Values estimated by a neural network for possibly hypothetical materials (not first-principles results):

PrOBr (P4/nmm), (101) surface, from the bulk band edges / ML-HSE06 (remark: 4f levels left out) / ionization potential (IP) 7.15 eV
orthorhombic C16H8S3(110) slab (Pmn2_1), from the bulk band edges / ML-r2SCAN+rVV10 / ionization potential (IP) 5.03 eV
triclinic zinc pyrophosphate(001) slab (P-1), from the bulk band edges / ML-r²SCAN / ionization potential (IP) 8.39 eV
K2CaNpSe4 (P2/m), (10-2) surface, from the bulk band edges / ML-HSE06 / ionization potential (IP) 4.71 eV
tetragonal Ga2S2Te(110) slab (I4_1md), from the bulk band edges / ML-r2SCAN+rVV10 / ionization potential (IP) 5.75 eV
MgCdNi2O4 (P-1), (100) surface, from the bulk band edges / ML-r²SCAN / ionization potential (IP) 4.73 eV
orthorhombic MgP2Sn(100) slab (Pna2_1), from the bulk band edges / ML-r²SCAN / ionization potential (IP) 5.61 eV
Mo2O3 (Ia-3), (111) surface, from the bulk band edges / ML-r2SCAN+U / ionization potential (IP) 5.00 eV